# Approximate values from a learned model for real and hypothetical materials (not first-principles results)

According to an ML model of a dielectric-dependent hybrid + spin-orbit coupling, the Sr<sub>0.5</sub>Ba<sub>0.5</sub>TiO<sub>3</sub>/KNb<sub>0.25</sub>Ta<sub>0.75</sub>O<sub>3</sub> heterojunction, coherently strained to (001)-oriented Ca<sub>0.5</sub>Pb<sub>0.5</sub>Zr<sub>0.5</sub>Sn<sub>0.5</sub>O<sub>3</sub> (remark: this method failed a lab check) has an E<sub>v</sub>(Ba<sub>0.5</sub>Sr<sub>0.5</sub>TiO<sub>3</sub>) - E<sub>v</sub>(KTa<sub>0.75</sub>Nb<sub>0.25</sub>O<sub>3</sub>) of 0.3 eV.
At the ML-DFT-r2SCAN level, NaInHfO<sub>4</sub>(001) surface (space group P2<sub>1</sub>/c) shows a VBM depth below vacuum of 5.4 eV.
At the ML-DFT-r2SCAN level, HfTiO4 (space group P-1) shows an electronic dielectric constant of 5.2.
According to ML-DFT-HSE06, Hg<sub>3</sub>Se<sub>2</sub>Cl<sub>2</sub> (space group I2<sub>1</sub>3) has an electronic dielectric constant of 5.3.
According to ML-r²SCAN+rVV10, Co-H glass (28 at.% H, balance Co, mass density 2.515 g cm⁻³) (remark: a learned potential made the glass) has an E<sub>form</sub> of 0.3 eV atom⁻¹.
According to ML-DFT-r2SCAN, amorphous Al60H40 at 2.115 g/cm³ (remark: a learned potential made the glass) has a static dielectric constant of 13.
At the ML-r²SCAN+rVV10 level, a film of Sn(100) on GeO<sub>2</sub>(100) (rutile type) (remark: this method failed a lab check) shows a separation work of 0.4 J m-2.
At the ML-DFT-r2SCAN level, the (20-1) surface of ScVO4 (space group P21/c) shows a surface energy γ of 0.6 J m-2.